According to ML-r2SCAN, crystalline Ir3Zr on amorphous ZrO2 (remark: a learned potential made the glass; this method failed a lab check) has an effective work function of 4.37 eV.
At the ML-r2SCAN level, crystalline VWN₂/a-HfO₂, interfacial oxygen 4.5 nm⁻² (remark: a learned potential made the glass; this method failed a lab check) shows an effective work function of 5.04 eV.
At the ML-r2SCAN level, Be3Sc on amorphous Al2O3 (remark: a learned potential made the glass; this method failed a lab check) shows an effective work function of 3.48 eV.
According to ML-r2SCAN, V3Nb on amorphous Al2O3 (remark: a learned potential made the glass; this method failed a lab check) has an effective work function of 3.83 eV.
According to ML-r2SCAN, NiIn/a-SiO₂ (remark: a learned potential made the glass; this method failed a lab check) has an effective work function of 4.09 eV.
At the ML-r2SCAN level, crystalline Ti₃Al/a-HfO₂, interfacial oxygen 4.5 nm⁻² (remark: a learned potential made the glass; this method failed a lab check) shows an effective work function of 3.70 eV.
According to ML-r2SCAN, Hf₃Sc/a-SiO₂ (remark: a learned potential made the glass; this method failed a lab check) has an effective work function of 3.52 eV.
According to ML-r2SCAN, crystalline Ir3Sc on amorphous HfO2 (remark: a learned potential made the glass; this method failed a lab check) has an effective work function of 4.34 eV.
At the ML-r2SCAN level, Tc₃Zr/a-HfSiO₄ (remark: a learned potential made the glass; this method failed a lab check) shows an effective work function of 4.09 eV.
According to ML-r2SCAN, AlCd/a-Al₂O₃ (remark: a learned potential made the glass; this method failed a lab check) has an effective work function of 3.67 eV.
According to ML-r2SCAN, crystalline Zr₃Ta/a-HfO₂, interfacial oxygen 4.5 nm⁻² (remark: a learned potential made the glass; this method failed a lab check) has an effective work function of 3.60 eV.
According to ML-r2SCAN, AlRh on amorphous SiO2 (remark: a learned potential made the glass; this method failed a lab check) has an effective work function of 4.20 eV.
At the ML-r2SCAN level, crystalline WZrC₂/a-HfO₂ (remark: a learned potential made the glass; this method failed a lab check) shows an effective work function of 4.00 eV.
According to ML-r2SCAN, Y₃Ca/a-ZrO₂ (remark: a learned potential made the glass; this method failed a lab check) has an effective work function of 3.55 eV.
According to ML-r2SCAN, crystalline MoPd/a-Al₂O₃ (remark: a learned potential made the glass; this method failed a lab check) has an effective work function of 4.63 eV.
At the ML-r2SCAN level, HfTi/a-HfO₂ (remark: a learned potential made the glass; this method failed a lab check) shows an effective work function of 3.55 eV.
According to ML-r2SCAN, crystalline IrMo/a-HfO₂, interfacial oxygen 2 nm⁻² (remark: a learned potential made the glass; this method failed a lab check) has an effective work function of 4.61 eV.
At the ML-r2SCAN level, Nb₃Cu/a-HfO₂ (remark: a learned potential made the glass; this method failed a lab check) shows an effective work function of 3.79 eV.
According to ML-r2SCAN, Ir₃Ru/a-HfO₂ (remark: a learned potential made the glass; this method failed a lab check) has an effective work function of 4.66 eV.
At the ML-r2SCAN level, NiCr/a-ZrO₂ (remark: a learned potential made the glass; this method failed a lab check) shows an effective work function of 4.25 eV.
At the ML-r2SCAN level, Ba₃Ti/a-ZrO₂, interfacial oxygen 2 nm⁻² (remark: a learned potential made the glass; this method failed a lab check) shows an effective work function of 3.46 eV.
At the ML-r2SCAN level, crystalline Be₃Ta/a-HfSiO₄, interfacial oxygen 4.5 nm⁻² (remark: a learned potential made the glass; this method failed a lab check) shows an effective work function of 4.10 eV.
According to ML-r2SCAN, crystalline Hf₃Sr/a-Al₂O₃, interfacial oxygen 4.5 nm⁻² (remark: a learned potential made the glass; this method failed a lab check) has an effective work function of 3.15 eV.
At the ML-r2SCAN level, largely disordered Cu₃Zr/a-HfO₂ (remark: a learned potential made the glass; this method failed a lab check) shows an effective work function of 3.72 eV.